# Approximate values from a learned model for real and hypothetical materials (not calculations)

Q: What does ML-HSE06 give for amorphous Y52Al25Si23 oxide (remark: a learned potential made the glass)?
A: The predicted gap with tail states is 5.4 eV.

Task: estimate the ML-HSE06 result for amorphous 67.5SiO2–23.2Al2O3–9.3Sc2O3 (mol%) (remark: a learned potential made the glass).
Answer: predicted gap with tail states 5.6 eV

Q: What does ML-HSE06 give for amorphous In19Si12Sb6Te38S25 (remark: a learned potential made the glass)?
A: The predicted gap without tail states is 1.9 eV.

Q: What does ML-HSE06 give for amorphous 61.1SiO2–24.3Ta2O5–11.1Al2O3–3.5Y2O3 (mol%) (remark: a learned potential made the glass)?
A: The predicted gap with tail states is 5.0 eV.

Task: estimate the ML-HSE06 result for amorphous As88Mg6Sc6 oxynitride with 14% N (remark: a learned potential made the glass).
Answer: predicted gap with tail states 3.7 eV

Task: estimate the ML-HSE06 result for amorphous Si0.82Al0.18O1.206N0.469 (remark: a learned potential made the glass).
Answer: predicted gap with tail states 4.9 eV

Q: What does ML-r²SCAN give for amorphous Te80Ti20 oxide (remark: a learned potential made the glass)?
A: The predicted gap with tail states is 2.3 eV.

Task: estimate the ML-r²SCAN result for amorphous Al0.83Ti0.17O1.38N0.137 (remark: a learned potential made the glass).
Answer: predicted gap with tail states 2.7 eV

Q: What does ML-HSE06 give for amorphous Ge20Sb4Te76 (remark: a learned potential made the glass)?
A: The predicted gap without tail states is 1.2 eV.

Task: estimate the ML-r²SCAN result for amorphous Al0.66Si0.34O1.074N0.397 (remark: a learned potential made the glass).
Answer: predicted gap with tail states 3.4 eV

Q: What does ML-r2SCAN+D3 give for amorphous P46Ga41Se13 (remark: a learned potential made the glass)?
A: The predicted gap without tail states is 2.0 eV.

Q: What does ML-r2SCAN+D3 give for amorphous Ge44Ga17S39 (remark: a learned potential made the glass)?
A: The predicted gap without tail states is 1.5 eV.